Machine-learning estimates, not calculations

## monoclinic HfO2 (P21/c), vacancy of O next to interstitial Li
ML-predicted DFT-HSE06 results
remark: shallow levels aren't counted
(+/0) CTL above the VBM: 4.76 eV

## alpha-Al2O3 (R-3c), Li on Al's site next to interstitial Ni
ML-DFT-HSE06 results
association energy for E_F at the CBM (energy released on pairing): 0.24 eV

## bcc niobium, diffusion of Nb-site Mg via Nb vacancies
surrogate DFT-r2SCAN results
migration barrier: 0.92 eV

## wurtzite GaN (P63mc), W on Ga's site next to Zn on Ga's site
ML-DFT-HSE06 results
remark: shallow levels aren't counted
(2+/+) CTL above the VBM: 1.66 eV